The following values are all machine-learning estimates of the named functional's results, rather than calculations or measurements. Some random noise has been added.

Going by surrogate DFT-r2SCAN, the energy of segregation (dopant at the optimal interface site minus dopant in the semiconductor) for selenium on a host lattice site at the interface of MoNi4 (relaxed from COD 1523776) on Si(111) (remark: an idealized interface) should be -2.1 eV.
Entry for an extra ruthenium atom between lattice sites at the NbIr/SiGe(001) interface (remark: an idealized interface): surrogate DFT-r2SCAN interface segregation energy = -1.99 eV.
The surrogate DFT-r2SCAN result for the bulk-to-interface segregation energy of the NbPt2 (relaxed from COD 1523673)/Si(110) heterointerface hosting the tin-on-Si substitution (remark: an idealized interface) is about -0.3 eV.
The value we adopt for the surrogate DFT-r2SCAN interface segregation energy (lowest-energy interface site minus semiconductor bulk site) of the Pt (fcc)/Ge(001) heterointerface hosting vanadium at an interstitial site (remark: an idealized interface) is -2.39 eV.
[surrogate DFT-r2SCAN] The interfacial segregation energy (energy at the preferred interface site, taking the semiconductor interior as zero) for IrGe on Ge(110) with the Co_i defect at the interface (remark: an idealized interface) is -2.1 eV.
In the surrogate DFT-r2SCAN description of one nitrogen atom in place of a host Ge atom at the interface between ScSi and Ge(001) (remark: an idealized interface), the dopant segregation energy is -4.0 eV.
For selenium at a site normally held by Si at the buried interface of Hf2Pd (relaxed from COD 1522586)-covered Si(001) (remark: an idealized interface), the surrogate DFT-r2SCAN interface segregation energy (referenced to the dopant inside the semiconductor, negative if the best interface site attracts it) is -2.4 eV.
What does surrogate DFT-r2SCAN give for the best-site segregation energy of an extra tungsten atom between lattice sites at the boundary between SiGe(001) and a film of Tm (remark: an idealized interface)? -2.01 eV.
If you need the minimum segregation energy (interface minus semiconductor interior, at the most favourable site) for the H_i defect at the boundary between Ge(110) and a film of Ni2Ge (Co2Si type) (remark: an idealized interface), surrogate DFT-r2SCAN gives -1.03 eV.
System: boron on a host lattice site at the plane of contact between a-Si0.7Ge0.3O2 and Si(001) (remark: an idealized interface; a learned potential made the glass); functional: surrogate DFT-r2SCAN; best-site segregation energy: -0.75 eV.
Density functional theory with surrogate DFT-r2SCAN puts the segregation energy (minimum dopant energy over interface sites minus its energy within the semiconductor) for interstitial zirconium sitting between the Eu film and the Si(001) surface (remark: an idealized interface) at -3.5 eV.
Going by surrogate DFT-r2SCAN, the dopant segregation energy (positive if the dopant prefers the semiconductor interior to every interface site) for the Pd_i defect at the plane of contact between Mg and Si(001) (remark: an idealized interface) should be -1.5 eV.
In this work, the interfacial dopant segregation energy for indium occupying one Si site located at the Si(111)/Cd boundary (remark: an idealized interface) at the surrogate DFT-r2SCAN level is -1.3 eV.
For the Zr_i defect in the interfacial region of La2Ni3 (relaxed from COD 1540869)/Si(001) (remark: an idealized interface), the surrogate DFT-r2SCAN dopant segregation energy (positive if the dopant prefers the semiconductor interior to every interface site) is about -2.19 eV.
For gold at an interstitial site at the buried interface of Sr5Ge3-covered SiGe(001) (remark: an idealized interface), the surrogate DFT-r2SCAN interface segregation energy (lowest-energy interface site minus semiconductor bulk site) is -3.32 eV.
